Surrogate-model predictions

W5Si3 (100) (I4/mcm) on Mo5Si3 (100) (I4/mcm) was studied in surrogate r2SCAN+rVV10, where its interfacial work of separation equals 5.8 J/m².

Within surrogate r2SCAN+rVV10, LaMg2 (110) (Fd-3m) on Cs2PbCl6 (110) (Fm-3m) (remark: this method failed a lab check: work of separation) is found to have an interfacial work of separation of 2.56 J/m².

ScVO4 (110) (I41/amd) on ZnSb2O6 (100) (P42/mnm) was studied in surrogate r2SCAN+rVV10, where its interfacial work of separation equals 2.08 J/m².

Ta2C (01-11) (P-3m1) on GeTe (100) (Fm-3m) was studied in surrogate r2SCAN+rVV10 (remark: this method failed a lab check: work of separation), where its interfacial work of separation equals 2.15 J/m².

Within surrogate r2SCAN+rVV10, Immm Sr2PdO3(001) on Pnma LaBO3(100) is found to have an interfacial work of separation of 0.93 J/m².

P-421c Pd4S(001) on R-3m KLaO2(10-14) was studied in surrogate r2SCAN+rVV10 (remark: this method failed a lab check: work of separation), where its interfacial work of separation equals 1.6 J/m².

Within surrogate r2SCAN+rVV10, MnPd (110) (P4/mmm) on Ti5Si3 (10-11) (P63/mcm) is found to have an interfacial work of separation of 3.4 J/m².

Within surrogate r2SCAN+rVV10, YZn (100) (Pm-3m) on Co2Si (100) (Pnma) is found to have an interfacial work of separation of 4.37 J/m².

Ta4AlC3 (0001) (P63/mmc) on Bi2Te3 (0001) (R-3m) was studied in surrogate r2SCAN+rVV10 (remark: this method failed a lab check: work of separation), where its interfacial work of separation equals 2.1 J/m².

Within surrogate r2SCAN+rVV10, SiO2 (001) (P41212) on Si2CN4 (100) (Aea2) is found to have an interfacial work of separation of 1.37 J/m².

P63/mmc Ti2GaN(0001) on P63mc InN(10-10) was studied in surrogate r2SCAN+rVV10 (remark: this method failed a lab check: work of separation), where its interfacial work of separation equals 4.28 J/m².

R-3m TlBiTe2(0001) on Pnma YCuS2(001) was studied in surrogate r2SCAN+rVV10, where its interfacial work of separation equals 0.36 J/m².

Within surrogate r2SCAN+rVV10, Sr (111) on a TaC (110) substrate (remark: this method has passed no lab check, and failed one on pairs that react) is found to have an interfacial work of separation of 2.77 J/m².

HoRh (110) (Pm-3m) on ZnSb2O6 (101) (P42/mnm) was studied in surrogate r2SCAN+rVV10 (remark: this method failed a lab check: work of separation), where its interfacial work of separation equals 3.71 J/m².

ScS (100) (Fm-3m) on CaS (100) (Fm-3m) was studied in surrogate r2SCAN+rVV10 (remark: this method failed a lab check: work of separation), where its interfacial work of separation equals 0.26 J/m².

Within surrogate r2SCAN+rVV10, Cu3Au (111) on a VB (111) substrate (remark: this method has passed no lab check, and failed one on pairs that react) is found to have an interfacial work of separation of 3.27 J/m².